A machine-learned model estimated all of the following values to approximate the stated functional; they are not calculations or measurements. Some random noise has been added.

In the case of SiGe with the Ta interstitial sitting right next to a single P atom replacing Ge (remark: all defects neutral), the pair binding energy from estimated HSE06 is 0.5 eV.
Based on estimated HSE06, the binding energy (separated minus paired, all defects neutral) for Cd on a host lattice site with substitutional Cd as its nearest neighbour in Ge (Fd-3m) is estimated at 1.1 eV.
Estimated HSE06 pair dissociation energy (energy needed to split the neutral pair into isolated neutral defects) for substitutional S on the Si site next to the Sc interstitial in silicon: about 0.91 eV.
For an extra Fe atom between lattice sites and the W-on-Si substitution in adjacent positions in the silicon lattice (remark: all defects neutral), the defect-pair binding energy at the estimated HSE06 level of theory is 2.2 eV.
According to estimated HSE06, the interstitial detachment energy (cost of moving the added interstitial far from the cluster, all species neutral) for the complex formed when interstitial Ru joins a cluster of two Al substituted next to a vacancy in silicon equals about 2.6 eV.
Next is a vacancy decorated with one Te and three Ga on adjacent substitutional sites in Ge, where estimated HSE06 puts the full dissociation energy (cost of separating the cluster into a vacancy and individual dopants, all neutral) at 4.33 eV.
We consider SiGe, ordered as zinc blende (the real alloy is random) containing Cd occupying one Si site and the La_Ge substitutional defect as nearest neighbours, for which the estimated HSE06 association energy (energy released on pairing, with all species neutral) is 1.3 eV.
With estimated HSE06, the pair binding energy (energy of the isolated neutral defects minus that of the neutral pair) for the vanadium-on-Ge substitution and Li on the Si sublattice on neighbouring sites in SiGe, ordered as zinc blende (the real alloy is random) is 2.6 eV.
The predicted sequential binding energy (energy with which the preformed neutral cluster holds one further neutral interstitial) for the complex formed when one Al atom in an interstitial position joins a monovacancy with two Sn substituted in its first shell in germanium, using estimated HSE06, is 4.23 eV.
Question: For a complex of a monovacancy and substitutional Cr at nearest-neighbour separation in germanium, what is the binding energy (separated minus paired, all defects neutral) in estimated HSE06? Answer: 1.0 eV.
Within the estimated HSE06 approximation, the defect-pair binding energy (all species neutral, positive for attraction) for the nearest-neighbour configuration of Sr occupying one Si site and a single Ge atom replacing Si in Si takes the value about 0.25 eV.
At the estimated HSE06 level, the binding energy (neutral pair relative to its separate neutral parts, positive if bound) for a pair of adjacent defects in Si comprising substitutional Re and the vanadium interstitial is 2.4 eV.
Turning to the Hf_i defect paired with an interstitial N atom at nearest-neighbour distance in SiGe (F-43m), the estimated HSE06 defect binding energy (pair and separate parts all uncharged, positive means bound) amounts to 2.6 eV.
Based on estimated HSE06, the neutral-pair binding energy for a complex of substitutional Nb on the Ge site and the Na_i defect at nearest-neighbour separation in germanium is estimated at about 0.8 eV.
Based on estimated HSE06, the interstitial detachment energy (cost of moving the added interstitial far from the cluster, all species neutral) for Si (Fd-3m) containing an extra Mn atom between lattice sites attached to the vacancy-centred S3V cluster is estimated at 0.9 eV.
At the estimated HSE06 level, the binding energy for an extra Zr atom between lattice sites with B occupying one Si site as its nearest neighbour in SiGe (F-43m) (remark: all defects neutral) is 1.6 eV.
